Machine-learning estimates, not calculations

| Compound | Case | Theory | Remark | Transition level below conduction band (-1/-2) [eV] |
|---|---|---|---|---|
| monoclinic ZrO2 | interstitial Cr as a nearest neighbour of interstitial H | ML-predicted HSE06 | shallow levels aren't counted | 0.04 |